Machine-learning estimates, not calculations

InGaZnO4 (space group #10), P-vacancy pair (P_O–V_O), modeled as an ordered alloy by surrogate HSE06 hybrid DFT → binding energy (positive if they attract) (P_O(+3) + v_O(+2) → P_O–v_O(+5)) -0.83 eV
alpha-Al2O3 (space group R-3c), Mg on Al's site next to Sn on Al's site by estimated HSE06 hybrid DFT → binding energy (positive if they attract) (Mg_Al(-1) + Sn_Al(-1) → Mg_Al–Sn_Al(-2)) -0.31 eV
cubic Y2O3 (space group Ia-3), Ni on Y's site next to interstitial O by ML-estimated HSE06 hybrid DFT → binding energy (positive if they attract) (between neutral defects) 0.71 eV
wurtzite AlN (space group P63mc), Nb on Al's site next to Sn on Al's site by surrogate HSE06 hybrid DFT → binding energy (positive if they attract) (Fermi level at the conduction band's bottom) 0.79 eV
rutile GeO2, C-Mn pair (C_Ge–Mn_i) by ML-predicted HSE06 hybrid DFT → binding energy (positive if they attract) (C_Ge(0) + Mn_i(+1) → C_Ge–Mn_i(+1)) 1.9 eV
3C-SiC (space group F-43m), Cl on C's site next to Li on Si's site by surrogate HSE06 hybrid DFT → binding energy (positive if they attract) (Fermi level at the conduction band's bottom) 3.71 eV
GaAs, Cl-vacancy pair (Cl_As–V_As) by estimated HSE06 hybrid DFT → binding energy (positive if they attract) (Cl_As(+2) + v_As(+1) → Cl_As–v_As(+3)) -0.14 eV
β-Ga2O3 (space group C2/m), interstitial Mn next to interstitial O by ML-predicted HSE06 hybrid DFT → binding energy (positive if they attract) (Mn_i(+1) + O_i(-1) → Mn_i–O_i(0)) 2 eV
monoclinic ZrO2 (space group P21/c), interstitial Cu next to interstitial Li by estimated HSE06 hybrid DFT → binding energy (positive if they attract) (Cu_i(-1) + Li_i(+1) → Cu_i–Li_i(0)) 0.62 eV
rhombohedral LaAlO3, Mn-Nb pair (Mn_Al–Nb_Al) by ML-predicted HSE06 hybrid DFT → binding energy (positive if they attract) (Fermi level at the conduction band's bottom) 0.37 eV
2H-WSe2 (space group #194), Be-N pair (Be_W–N_i) by ML-HSE06 hybrid DFT → binding energy (positive if they attract) (Be_W(-2) + N_i(0) → Be_W–N_i(-2)) 2.05 eV
ZnO, Re-Sn pair (Re_Zn–Sn_Zn) by ML-estimated HSE06 hybrid DFT → binding energy (positive if they attract) (Re_Zn(+2) + Sn_Zn(+2) → Re_Zn–Sn_Zn(+4)) -1.6 eV
bixbyite In2O3 (space group #206), Ni-Ni pair (Ni_i–Ni_i) by estimated HSE06 hybrid DFT → binding energy (positive if they attract) (Ni_i(0) + Ni_i(+1) → Ni_i–Ni_i(+1)) 0.25 eV
BN (space group F-43m), Ti on B's site next to interstitial Ni by surrogate HSE06 hybrid DFT → binding energy (positive if they attract) (Fermi level at the conduction band's bottom) 1.54 eV
HfO2 (space group #29), Ca-Sr pair (Ca_Hf–Sr_Hf) by ML-HSE06 hybrid DFT → binding energy (positive if they attract) (Ca_Hf(0) + Sr_Hf(0) → Ca_Hf–Sr_Hf(0)) 0.94 eV
Ge, Ga-O pair (Ga_Ge–O_Ge) by ML-predicted HSE06 hybrid DFT → binding energy (positive if they attract) (Ga_Ge(-1) + O_Ge(+2) → Ga_Ge–O_Ge(+1)) 1.22 eV